Surrogate-model predictions

| formula | functional | remark | W$_{sep}$ [J m⁻²] |
|---|---|---|---|
| P4/mmm FePd(101) on P6/mmm HfB2(10-11) | estimated r²SCAN+rVV10 | - | 4.09 |
| ZrW$_2$(111)/Ni(111) stack | estimated r²SCAN+rVV10 | - | 5.06 |
| Mo(100)/Cs$_2$Se$_3$(010) stack | estimated r²SCAN+rVV10 | this method failed a lab check: work of separation | 2.09 |
| pyrochlore lutetium stannate (110)/tetragonal copper zinc germanium sulfide (110) stack | estimated r²SCAN+rVV10 | - | 0.69 |
| LaMg$_3$(100)/TiSi$_2$(021) (Cmcm) stack | estimated r²SCAN+rVV10 | - | 2.22 |
| Cu$_3$Au(100)/Cu$_2$HgGeS$_4$(001) stack | estimated r²SCAN+rVV10 | this method failed a lab check: work of separation | 1.47 |
| Ti$_3$O(0001)/WSi$_2$(110) stack | estimated r²SCAN+rVV10 | - | 4.88 |
| Er$_2$O$_2$Se(0001)/CaCO$_3$(0001) stack | estimated r²SCAN+rVV10 | - | 0.79 |